Machine-learning estimates, not calculations

formula; space group; case; functional; result
hafnium silicate; I4_1/amd, tetragonal; barium–copper defect pair (Ba(Si)–Cu(i)); surrogate HSE06 hybrid DFT; binding energy (positive if they attract) (Ba_Si(-1) + Cu_i(+2) → Ba_Si–Cu_i(+1)) 1.88 eV
zinc blende gallium antimonide; -; chlorine–tellurium defect pair (Cl(Sb)–Te(Sb)); ML-HSE06 hybrid DFT; binding energy (positive if they attract) (Cl_Sb(0) + Te_Sb(+1) → Cl_Sb–Te_Sb(+1)) 0.34 eV
wurtzite beryllium oxide; -; niobium–strontium defect pair (Nb(Be)–Sr(Be)); estimated HSE06 hybrid DFT; binding energy (positive if they attract) (between neutral defects) 0.57 eV
argutite (germanium dioxide); -; gallium–zinc defect pair (Ga(Ge)–Zn(Ge)); estimated HSE06 hybrid DFT; binding energy (positive if they attract) (Ga_Ge(-1) + Zn_Ge(+1) → Ga_Ge–Zn_Ge(0)) 0.67 eV
beta-Si3N4; P63/m; Ga on Si's site next to Li on Si's site; surrogate HSE06 hybrid DFT; binding energy (positive if they attract) (Ga_Si(-1) + Li_Si(-2) → Ga_Si–Li_Si(-3)) -0.91 eV
baddeleyite-type hafnium oxide; -; beryllium–calcium defect pair (Be(Hf)–Ca(Hf)); surrogate HSE06 hybrid DFT; binding energy (positive if they attract) (Fermi level at the conduction band's bottom) -0.43 eV
zinc blende Si0.5Ge0.5; -; bismuth–vacancy defect pair (Bi(Si)–V(Ge)), chemically ordered alloy; surrogate HSE06 hybrid DFT; binding energy (positive if they attract) (Bi_Si(+1) + v_Ge(-3) → Bi_Si–v_Ge(-2)) 2.25 eV
HfZrO4; Pc; Ga on Zr's site next to Zn on Hf's site, an ordered alloy; ML-estimated HSE06 hybrid DFT; binding energy (positive if they attract) (Ga_Zr(-1) + Zn_Hf(-2) → Ga_Zr–Zn_Hf(-3)) -0.05 eV